Output of a DFT surrogate (not calculations).

Calculations on YCu3(OH)6Cl3 [P-3m1, #164] with ML-r2SCAN and HSE06 yield a static dielectric constant κ of 10.3.

Calculations on a (0001)-oriented Tl10Ag6Si surface [P-31m, #162] with ML-r²SCAN yield a work function of 3.63 eV.

Calculations on non-crystalline Ge0.7Se0.3 with ML-r2SCAN+rVV10 (remark: a learned potential made the glass) yield an elastic modulus of 53 GPa.

With ML-r2SCAN with HSE06 band edges, we obtain for the interface between Ta3Sb and Ge(111) (remark: this method failed a lab check) an electron barrier height of 0.58 eV.

With ML-HSE06 + SOC, we obtain for the GaP0.0625As0.9375–InP heterointerface, coherently strained to (110)-oriented InP (remark: this method failed a lab check) a valence band offset ΔE_v (positive if lower in InP) of 0.56 eV.

Calculations on Ba4GeTe2 [Pbam, #55] with ML-r2SCAN+rVV10 yield a rigidity modulus of 13.1 GPa.

With ML-r2SCAN+D4, we obtain for NdWO3 [Cc, #9] (remark: 4f levels left out) an estimated energy band gap of 0.85 eV.

With ML-r2SCAN+rVV10 with HSE06 band edges, we obtain for a thallium-site vacancy (V_{Tl}) in GdTl11Te9 [Fdd2, #43] (optimal growth conditions for forming the defect) (remark: further charges may be stable) a defect formation energy at mid-gap of -0.06 eV.

With ML-r2SCAN+rVV10 with HSE06 band edges, we obtain for AlSb(100) with a Ti3AlC(100) overlayer (remark: this method failed a lab check) an electron barrier height of 0.95 eV.

With ML-r²SCAN, we obtain for a-SiO2/a-HfO2 (oxide layer: 75% C + 25% Ga) (remark: a learned potential made the glass; this method failed a lab check; the HfO2 is largely crystalline) a ΔV_T of -0.369 V.

With ML-r²SCAN, we obtain for Zr3Pd4Sb4 [I-42m] a valence-band hole effective mass of 0.66 m_e.

With ML-r2SCAN+rVV10 with HSE06 band edges, we obtain for Zn(0001) on NaTaO3(001) (orthorhombic perovskite structure) an electron barrier height of 0.13 eV.

With ML-HSE06 + SOC, we obtain for AlP/In0.25Ga0.75As on ZnS0.4375Se0.5625(001) (remark: this method failed a lab check) a valence band offset ΔE_v (positive if lower in In0.25Ga0.75As) of -1.26 eV.

With ML-r2SCAN with HSE06 band edges, we obtain for Co on Mg's site in Ca4MgSi2N6 [Fddd] (in the growth that favours it most) (remark: further charges may be stable) a defect formation energy at mid-gap of 1.22 eV.

With ML-r²SCAN, we obtain for ZnBi3Pd8Au2 [P2/m, #10] a free-carrier plasma frequency of 4.19 eV.

With ML-r²SCAN, we obtain for Ca2(BO3)Br [P2_1/c, #14] a clamped-ion dielectric permittivity ε(∞) of 2.98.

With ML-r²SCAN, we obtain for CaInAlS4 [Cmcm] a B_0 of 54 GPa.

With ML-r²SCAN, we obtain for YNbCo2Sb2 [P-4m2, #115] a high-frequency dielectric constant ε_∞ (r2SCAN) of 18.8.

Calculations on Te on F's site in Al2GeO4F2 [Pnma] with ML-r2SCAN with HSE06 band edges (remark: further charges may be stable) yield an acceptor ionization energy (0/-1) of 4.24 eV.

Calculations on YSc3B2C [Immm] with ML-r²SCAN yield a resistivity ρ at 300 K of 75 uOhm cm.

With ML-r²SCAN, we obtain for Ni2SiO5 [Pm, #6] (remark: without LO-TO splitting) a highest optical phonon frequency at Γ of 1030 1/cm.

With ML-r2SCAN+rVV10 with HSE06 band edges, we obtain for the KCl(110)–Pd(111) interface an electron barrier height of 3.06 eV.

With ML-r2SCAN with HSE06 band edges, we obtain for Cl on O's site in Mg2SiO4 [Pnma] (in the growth that favours it most) (remark: further charges may be stable) a defect formation energy at mid-gap of 1.70 eV.

Calculations on Y8C3NSe4 [R-3m, #166] with ML-r²SCAN yield a B_0 of 106 GPa.